Approximate values from a learned model for materials that may not exist (not calculations):

We ran ML-r2SCAN meta-GGA on a triclinic U₂Ni₂₁B₆(010) slab in P1 and found that its Cl adsorption energy (r2SCAN) is -2.0 eV.